Rough figures, taken from calculations and perturbed at random

silicon, In–vacancy pair (V$_{Si}$–In$_{Si}$) by approximate DFT-HSE06 => E$_{c}$ − ε(2-/-) -0.16 eV
germanium, migration of the As interstitial, singly positive by approximate DFT-HSE06 => E$_{m}$ (3D) 0.01 eV
m-hafnium dioxide, Si-Sc pair (Si$_{Hf}$–Sc$_{Hf}$) by approximate DFT-HSE06 (remark: some electrons of Sc_Hf–Si_Hf(-3) may be the host's own; some electrons of Si_Hf(-2) may be the host's own) => binding energy for Sc$_{Hf}$[-] + Si$_{Hf}$[2-] → (Sc$_{Hf}$–Si$_{Hf}$)[3-] (isolated defects minus complex) 0.04 eV
4H-silicon carbide, carbon divacancy (V$_{C}$–V$_{C}$) by approximate DFT-HSE06 => binding energy for neutral pair from neutral constituents (isolated defects minus complex) 1.42 eV
monoclinic ZrO2 (P21/c), Ge on Zr's site next to Sr on Zr's site by approximate DFT-HSE06 (remark: the host may rearrange around Ge_Zr–Sr_Zr(0)) => ε(2-/0) − E$_{v}$ 1.35 eV
wurtzite GaN (P63mc), Al on Ga's site next to Li on Ga's site by approximate DFT-HSE06 => binding energy for Al$_{Ga}$[0] + Li$_{Ga}$[0] → (Al$_{Ga}$–Li$_{Ga}$)[0] (isolated defects minus complex) 0.24 eV
β-silicon nitride (P6$_{3}$/m, No. 176), vacancy-O pair (V$_{N}$–O$_{N}$) by approximate DFT-HSE06 (remark: O_N–v_N(-2) has rearranged away from the named sites) => ε(2-/-) − E$_{v}$ 4.32 eV
HZO (Pc, No. 7), Ti-C pair (Ti$_{Hf}$–C$_{O}$), alloy with ordered site occupancy by approximate DFT-HSE06 (remark: some electrons of C_O–Ti_Hf(-3) may be the host's own) => E$_{c}$ − ε(3-/2-) 0.79 eV